Formula & Method & Remark & E$_{c}$ − E$_{F}$ at the interface [eV] \\
\hline
Rh(111) contact to orthorhombic As$_{2}$S$_{3}$(100) & ML-r2SCAN+rVV10 with HSE06 band edges & this method failed a lab check & 1.0 \\
P63/mmc Lu(0001) on F-43m AlSb(110) & ML-r2SCAN+rVV10 with HSE06 band edges & this method failed a lab check & 0.8 \\